ML-HSE06 predicts that a Cl atom occupying a Se lattice site in Pt2TlSe3 (P-3m1) (remark: further charges may be stable) has a donor level (+/0) above Ev of 0.54 eV.
ML-r2SCAN+rVV10 predicts that melt-quenched amorphous La2O3-Nb2O5-SrO-ZrO2 (25.6 mol% SrO, 24.1 mol% ZrO2 and 19.5 mol% Nb2O5, balance La2O3) (remark: a learned potential made the glass) has a ρ of 5.46 g/cc.
ML-r2SCAN+D3 gives melt-quenched amorphous S29Se27Ge24Si12Sb8 (remark: a learned potential made the glass) an energy of formation per atom of -0.29 eV/atom.
ML-r²SCAN gives Ga2AgSr5 (I4/mcm) a formation energy from the elements of -0.29 eV/atom.
ML-r²SCAN predicts that Pb3AuSb (P42/mnm) has a compression modulus of 48.8 GPa.
ML-r2SCAN+rVV10 predicts that melt-quenched amorphous SiO2-MgO-Al2O3 (35.8 mol% MgO and 5.3 mol% Al2O3, balance SiO2) (remark: a learned potential made the glass) has a modulus of elasticity of 89 GPa.
ML-r2SCAN+U predicts that Sr6Cr2RuO12 (P-1) has a predicted energy band gap of 0.20 eV.
ML-r2SCAN+rVV10 with HSE06 band edges gives the CaSe (100)/HfO2 (001) [Pbca] heterojunction, coincidence cell 2 a valence band offset Ev(film) − Ev(substrate) of 3.07 eV.
ML-r²SCAN predicts that ordered Zr0.75Hf0.25Si (Pm) has a formation energy from the elements of -0.94 eV/atom.
ML-HSE06+SOC predicts that the junction between In0.125Al0.4375Ga0.4375As and GaAs1−xSbx (x = 0.9375), coherently strained to (001)-oriented GaAs (remark: this method failed a lab check) has a valence band offset Ev(first layer) − Ev(second layer) of -1.29 eV.
ML-r2SCAN+rVV10 predicts that Rh(001) on VSi-ended V3Si(001) (A15 structure) (remark: this method failed a lab check) has a work of separation W_sep of 5.70 J/m^2.
ML-r2SCAN+rVV10 gives Sr2SiSn5Se10 (P1) a hole mass of 0.63 m_e.
an ML model of a dielectric-dependent hybrid+SOC predicts that the junction between CaxPb1−xHfO3 (x = 0.5) and BaSnO3, coherently strained to (001)-oriented Ba0.5Sr0.5Hf0.25Sn0.75O3 (remark: this method failed a lab check) has a valence band offset Ev(first layer) − Ev(second layer) of 1.51 eV.
ML-r2SCAN+rVV10 predicts that the W3TiSi2 (510) surface (C2/c) has an E_vac − EF of 4.60 eV.
ML-r2SCAN+rVV10 predicts that Be11H20Cl2CoN2 (Cc) has a hole mass of 13.8 m_e.
ML-r²SCAN gives Se5Si3B (P63/mcm) a predicted energy band gap of 0.88 eV.
ML-r2SCAN+rVV10 predicts that SiO2 (001) [P41212] grown on PdGe3P4 (102) [I-42m] (remark: this method failed a lab check) has a work of separation W_sep of 1.44 J/m^2.
ML-r²SCAN gives the (101) surface of PtS (P42/mmc) (from the bulk band edges) an IP of 5.82 eV.
ML-r2SCAN+rVV10 gives the Ho2SrSe4 (001) surface (Pnma) (remark: 4f levels left out) an IP of 5.86 eV.
ML-r2SCAN+rVV10 gives Na2CaBr4 (Pbam) a formation energy from the elements of -2.02 eV/atom.
ML-r2SCAN on a learned potential's paths gives Mn migration by the vacancy mechanism in W5MnIr6 (Pmm2) (path: the easiest) a migration barrier of 2.13 eV.
ML-r2SCAN+rVV10 with HSE06 band edges gives a Fe atom occupying a Zn lattice site in ordered Mg0.5Zn0.5Se (P-4m2) (in the growth that favours it most) (remark: further charges may be stable) a formation energy with the Fermi level at midgap of 0.29 eV.
ML-r2SCAN+rVV10 gives Al7LaSb9 (Cmcm) a compression modulus of 51.6 GPa.
ML-r2SCAN+rVV10 predicts that the Ag–Gd antisite pair in GdAgS2 (I-42d) (charge: 0) has a formation energy of a close antisite pair of 1.23 eV.